P6/mmm TiB2(10-12) on P21/c Sr2B2O5(001) by ML-r2SCAN+rVV10 (remark: this method failed a lab check) → work of interfacial separation 1.68 J/m^2
Fm-3m Ni(110) on P42/mnm IrO2(110) by ML-r2SCAN+rVV10 (remark: this method failed a lab check) → work of interfacial separation 3.07 J/m^2
Al$_2$O$_3$ (100) (C2/m)/TiB (101) (Pnma) interface by ML-r2SCAN+rVV10 (remark: this method failed a lab check) → work of interfacial separation 1.73 J/m^2
YSi (010) (Cmcm)/Bi$_2$Al$_4$O$_9$ (001) (Pbam) interface by ML-r2SCAN+rVV10 (remark: this method failed a lab check) → work of interfacial separation 1.98 J/m^2
BaSb$_2$O$_6$ (10$\bar{1}$1) (P$\bar{3}$1m)/Gd$_2$Ti$_2$O$_7$ (100) (Fd$\bar{3}$m) interface by ML-r2SCAN+rVV10 (remark: this method failed a lab check) → work of interfacial separation 1.47 J/m^2
Fm-3m MgO(100) on P63/mmc NiWN2(10-10), fit 4 by ML-r2SCAN+rVV10 (remark: this method failed a lab check) → work of interfacial separation 1.15 J/m^2
V$_2$O$_5$ (001) (P2$_1$/m)/Bi$_2$TeO$_6$ (010) (Cmce) interface by ML-r2SCAN+rVV10 (remark: this method failed a lab check) → work of interfacial separation 0.38 J/m^2
YNiBi (110) (F$\bar{4}$3m)/Ca$_3$PN (100) (Pm$\bar{3}$m) interface, fit 3 by ML-r2SCAN+rVV10 (remark: this method failed a lab check) → work of interfacial separation 1.41 J/m^2
Fe (110) (Im$\bar{3}$m)/Ru (0001) (P6$_3$/mmc) interface by ML-r2SCAN+rVV10 (remark: this method failed a lab check) → work of interfacial separation 5.67 J/m^2
Pnma CaMnO3(010) on P-4m2 AlInP2(112) [zincblende (110)] by ML-r2SCAN+rVV10 (remark: this method failed a lab check) → work of interfacial separation 2.16 J/m^2
Im-3m K(110) on Pm-3m ScAl3(111) by ML-r2SCAN+rVV10 (remark: this method failed a lab check) → work of interfacial separation 0.83 J/m^2
Mo$_2$GaC (0001) (P6$_3$/mmc)/BaMoO$_3$ (100) (Pm$\bar{3}$m) interface by ML-r2SCAN+rVV10 (remark: this method failed a lab check) → work of interfacial separation 3.14 J/m^2
I4/mcm Ta2Si(112) on Fm-3m Au(100), fit 3 by ML-r2SCAN+rVV10 (remark: this method failed a lab check) → work of interfacial separation 3.54 J/m^2
CdF$_2$ (110) (Fm$\bar{3}$m)/TiO$_2$ (100) (P4$_2$/mnm) interface by ML-r2SCAN+rVV10 (remark: this method failed a lab check) → work of interfacial separation 0.87 J/m^2
TaN (100) (Fm$\bar{3}$m)/CsPbBr$_3$ (100) (Pm$\bar{3}$m) interface by ML-r2SCAN+rVV10 (remark: this method failed a lab check) → work of interfacial separation 0.84 J/m^2
NiSb (10$\bar{1}$0) (P6$_3$/mmc)/BaWO$_4$ (101) (I4$_1$/a) interface by ML-r2SCAN+rVV10 (remark: this method failed a lab check) → work of interfacial separation 0.29 J/m^2
LiCl (100) (Fm$\bar{3}$m)/NdS$_2$ (100) (P2$_1$/c) interface by ML-r2SCAN+rVV10 (remark: this method failed a lab check) → work of interfacial separation 0.40 J/m^2
MgBr$_2$ (0001) (P$\bar{3}$m1)/TaN (100) (Fm$\bar{3}$m) interface by ML-r2SCAN+rVV10 (remark: this method failed a lab check) → work of interfacial separation 0.36 J/m^2
Fe$_2$B (101) (I4/mcm)/ZnO (11$\bar{2}$0) (P6$_3$mc) interface by ML-r2SCAN+rVV10 (remark: this method failed a lab check) → work of interfacial separation 1.95 J/m^2
P4/nmm LaOBr(001) on I-42d CuInS2(110) by ML-r2SCAN+rVV10 (remark: this method failed a lab check) → work of interfacial separation 0.23 J/m^2
NdTe (100) (Fm$\bar{3}$m)/In$_2$O$_3$ (100) (Ia$\bar{3}$) interface by ML-r2SCAN+rVV10 (remark: this method failed a lab check) → work of interfacial separation 2.30 J/m^2
Fm-3m TmN(100) on I41md TaP(001), fit 4 by ML-r2SCAN+rVV10 (remark: this method failed a lab check) → work of interfacial separation 2.63 J/m^2
AgGaS$_2$ (110) (I$\bar{4}$2d)/TaB$_2$ (10$\bar{1}$1) (P6/mmm) interface by ML-r2SCAN+rVV10 (remark: this method failed a lab check) → work of interfacial separation 1.20 J/m^2
KSmS$_2$ (10$\bar{1}$4) (R$\bar{3}$m)/BAs (110) (F$\bar{4}$3m) interface by ML-r2SCAN+rVV10 (remark: this method failed a lab check) → work of interfacial separation 0.43 J/m^2